Machine-learning estimates for possibly hypothetical materials:

When non-crystalline Hf0.57Y0.23Si0.2O1.89 is calculated with ML-r²SCAN with HSE06's shift (remark: a learned potential made the glass; this method failed a lab check), the predicted optical band gap (Tauc) is 5.70 eV.

We ran ML-DFT (r2SCAN) on Ca2VIr3P4 (P-4m2, #115) and found that its ΔHf is -0.95 eV per atom.

We ran ML-r²SCAN+rVV10 with HSE06 band edges on 1L-PdSe2 supported on Re(10-10) (remark: this method failed a lab check) and found that its electron barrier height is 1.26 eV.

We ran ML-r²SCAN+rVV10 with HSE06 band edges on SrMg2Bi2(10-11)/SrSi6N8(100), fit 2 and found that its valence band offset Ev(SrMg2Bi2) − Ev(SrSi6N8) is 2.70 eV.

When CsSn12 (R-3, #148) is calculated with ML-DFT (r2SCAN), the predicted VBM–CBM gap is 0.00 eV.

When amorphous Si76Sc21Ga3 oxynitride with 17% N is calculated with ML-DFT (r2SCAN) (remark: a learned potential made the glass), the formation energy is -2.68 eV per atom.

When a (0001) slab of KZnGa3P4 (P3m1, #156) is calculated with an ML model of the study of adsorption in HSE06+D4 (starting from r²SCAN's structures), the H* adsorption energy ΔE_ads (hybrid DFT, HSE06+D4) is 0.57 eV.

When ScBe2BP2O10 (P21/m) is calculated with ML-r²SCAN+U (remark: without LO-TO splitting), the highest-frequency Γ mode without LO–TO splitting is 1284 1/cm.

We ran ML-r²SCAN+rVV10 on AuSn4(010) on Si(110), fit 2 (remark: this method failed a lab check) and found that its work of separation W_sep is 1.58 J/m2.

We ran ML-r²SCAN+rVV10 on Tm and Sc on each other's sites in TmScS3 (Pnma) (charge: 0) and found that its energy cost of swapping two nearby atoms is 0.60 eV.

We ran ML-DFT (r2SCAN) on Ta5MoMn4 (P4/mmm, #123) and found that its bulk modulus is 250 GPa.

When largely disordered AlBe on amorphous Al2O3 is calculated with ML-DFT (r2SCAN) (remark: a learned potential made the glass), the unrelaxed Wad is 2.07 J/m2.

We ran ML-DFT (r2SCAN) on PaCuNi2Te2S5 (P-1, #2) and found that its bulk modulus is 40.5 GPa.

When Ti4C3N (I4/mmm, #139) is calculated with ML-DFT (r2SCAN), the predicted VBM–CBM gap is 0.00 eV.

We ran ML-DFT (r2SCAN) on La27MgIr17 (P1, #1) and found that its predicted VBM–CBM gap is 0.00 eV.

When non-crystalline Al0.54Hf0.23Sr0.23O1.5 is calculated with ML-r²SCAN+rVV10 (remark: a learned potential made the glass), the elastic modulus (E) is 106 GPa.